At the ML-HSE06+SOC level, CdS0.875Se0.125/Hg0.3125Cd0.6875Se on InP(110) (remark: this method failed a lab check) shows a CBO (Hg<sub>0.3125</sub>Cd<sub>0.6875</sub>Se relative to CdS<sub>0.875</sub>Se<sub>0.125</sub>) of -0.5 eV. According to ML-HSE06+SOC, Al<sub>0.1875</sub>Ga<sub>0.8125</sub>As<sub>0.125</sub>Sb<sub>0.875</sub>/InP on GaSb(001) (remark: this method failed a lab check) has a CBO (InP relative to Al<sub>0.1875</sub>Ga<sub>0.8125</sub>As<sub>0.125</sub>Sb<sub>0.875</sub>) of -0.4 eV. At the ML-HSE06+SOC level, Si<sub>1−x</sub>Ge<sub>x</sub> (x = 0.90625)/Al<sub>0.5625</sub>Ga<sub>0.4375</sub>As<sub>0.8125</sub>Sb<sub>0.1875</sub> on Si<sub>0.9375</sub>Ge<sub>0.0625</sub>(001) (remark: this method failed a lab check) shows a CBO (Al<sub>0.5625</sub>Ga<sub>0.4375</sub>As<sub>0.8125</sub>Sb<sub>0.1875</sub> relative to Si<sub>0.09375</sub>Ge<sub>0.90625</sub>) of -0.1 eV. At the ML-HSE06+SOC level, Ge/Si<sub>1−x</sub>Ge<sub>x</sub> (x = 0.53125) on GaAs(001) (remark: this method failed a lab check) shows a CBO (Si<sub>0.46875</sub>Ge<sub>0.53125</sub> relative to Ge) of -0.2 eV.